Surrogate-model predictions

With ML-predicted r2SCAN, we obtain for interstitial La in the +3 charge state in LiTaO3 (space group R3c) (rhombohedral) a kinetic barrier to long-range diffusion of 2.48 eV.

With ML-HSE06, we obtain for Ge_Mg–V_Mg pair in the -2 charge state in MgO (rock-salt) a rate-limiting migration barrier of 2.15 eV.

With surrogate r2SCAN, we obtain for bromine migration by the vacancy mechanism in SnO (space group P4/nmm) (tetragonal, on O's site, paired with a vacancy of O, charge +1) an energy barrier for diffusion (excluding formation) of 2.02 eV.

Calculations on N(i) carrying total charge -1 in ZnO (space group P63mc) (wurtzite) with ML-r2SCAN yield a migration barrier of 1.56 eV.

Calculations on the N interstitial carrying total charge -3 in HfO2 (space group P21/c) (monoclinic) with ML-predicted r2SCAN yield a long-range migration barrier of 2.07 eV.

Calculations on Ca migration by the interstitial mechanism in YF3 (space group Pnma) (orthorhombic, charge +2) with estimated HSE06 yield a rate-limiting migration barrier of 1.53 eV.

Calculations on vacancy-mediated Bi_Si (V_Si partner), q = 0 in SiC (space group P63mc) (4H) with ML-r2SCAN yield a migration energy of 5.21 eV.

With estimated HSE06, we obtain for vacancy-assisted Te on O sites (with V_O) in charge state 0 in Ga2O3 (space group C2/m) (β-phase) an energy barrier for diffusion (excluding formation) of 3.82 eV.

With surrogate HSE06, we obtain for the P_O–V_O complex in charge state -1 in HfSiO4 (zircon-type) a migration barrier of 4.09 eV.

With ML-estimated r2SCAN, we obtain for Ga on S moving with a neighbouring V_S in charge state -1 in zinc-blende ZnS a hopping barrier for long-range diffusion of 2.44 eV.

Calculations on Ni_int^+1 in α-Al2O3 with estimated r2SCAN yield a migration barrier of 1.96 eV.

Calculations on Ba on Ga moving with a neighbouring V_Ga [-4] in GaAs (zinc-blende) with estimated r2SCAN yield a migration barrier of 2.45 eV.

Calculations on interstitial Ta, q = +2 in garnet Y3Al5O12 with ML-predicted HSE06 yield an energy barrier for diffusion (excluding formation) of 1.45 eV.

Calculations on Nb(Zn) diffusing via V(Zn) with charge +1 in ZnSe (zinc-blende) with ML-r2SCAN yield a migration barrier of 1.7 eV.

Calculations on As in interstitial configuration, q = -1 in WSe2 (bulk 2H) with surrogate r2SCAN yield a hopping barrier for long-range diffusion of 0.99 eV.

With ML-HSE06, we obtain for Se on Ge moving with a neighbouring V_Ge carrying total charge -2 in Ge (space group Fd-3m) (diamond-cubic) an activation energy for migration of 1.32 eV.

With ML-estimated r2SCAN, we obtain for vacancy-mediated Zn_Cu (V_Cu partner) in fcc Cu a diffusion barrier of 0.83 eV.

With ML-HSE06, we obtain for migration of interstitial Cu in BN (space group F-43m) (zinc-blende, charge 0) a migration barrier of 0.85 eV.

With ML-estimated r2SCAN, we obtain for Pt atom at an interstitial site with charge +1 in GaSb (zinc-blende) an energy barrier for diffusion (excluding formation) of 0.4 eV.

Calculations on diffusing Mn interstitials carrying total charge +3 in ZnTe (space group F-43m) (zinc-blende) with ML-r2SCAN yield a migration barrier of 0.8 eV.

Calculations on the B_Ni–V_Ni complex in Ni (fcc) with ML-estimated r2SCAN yield a kinetic barrier to long-range diffusion of 1.15 eV.

With surrogate r2SCAN, we obtain for W_Ga bound to a nearest-neighbour Ga vacancy with charge 0 in GaN (wurtzite) a migration barrier of 2.79 eV.

With ML-estimated r2SCAN, we obtain for Ru migration by the vacancy mechanism in Si (space group Fd-3m) (diamond-cubic, on Si's site, paired with a vacancy of Si, charge -2) an activation energy for migration of 1.75 eV.

Calculations on Lu_i in charge state +3 in CaF2 (fluorite-type) with ML-r2SCAN yield a long-range migration barrier of 3.06 eV.